In place of calculations or measurements, all entries below give a machine-learned model's estimate of what the named method would yield. Some random noise has been added.

Here the defect-pair binding energy (all species neutral, positive for attraction) for the Hf interstitial directly beside the O_Si substitutional defect in SiGe, ordered as zinc blende (the real alloy is random) is given by surrogate HSE06 as 3.5 eV.
Applied to Re on the Si sublattice directly beside a single Cl atom replacing Si in silicon, surrogate HSE06 gives the pair binding energy (neutral charge states, negative if unbound) as about 2.2 eV.
For the Hf_Si substitutional defect as a nearest neighbour of C substituting for Si in silicon, the pair binding strength (energy by which the neutral pair lies below its separate neutral constituents) at the surrogate HSE06 level of theory is 1.5 eV.
For the neutral-pair binding energy (positive when the pair is more stable than its separate neutral parts) of an extra Ta atom between lattice sites with substitutional Re as its nearest neighbour in germanium, surrogate HSE06 yields 2.4 eV.
Based on surrogate HSE06, the neutral complex binding energy for H at a site normally held by Si and O substituting for Si in adjacent positions in the SiGe, ordered as zinc blende (the real alloy is random) lattice is estimated at about 1.6 eV.
With surrogate HSE06, the incremental interstitial binding energy for germanium containing the Ti_i defect attached to the vacancy-centred S2V cluster (remark: all defects neutral) is about 3.0 eV.
Within the surrogate HSE06 approximation, the pairing energy (isolated neutral defects minus neutral pair, positive if bound) for the Ag-on-Si substitution and a single Ru interstitial on neighbouring sites in SiGe (F-43m) takes the value 1.6 eV.
If surrogate HSE06 is used for a defect pair in SiGe (F-43m) with an interstitial C atom next to the Zr_Si substitutional defect, the resulting pair dissociation energy (energy needed to split the neutral pair into isolated neutral defects) is 1.54 eV.
Density functional theory with surrogate HSE06 puts the trapping energy (energy released when the neutral cluster binds one more neutral interstitial) for a complex of one vacancy and two Ga on adjoining lattice sites in Ge (Fd-3m) after capturing the Ni interstitial at about 2.5 eV.
When a complex of an extra H atom between lattice sites and Ag at a site normally held by Si at nearest-neighbour separation in SiGe (remark: all defects neutral) is treated with surrogate HSE06, the binding energy is 1.4 eV.
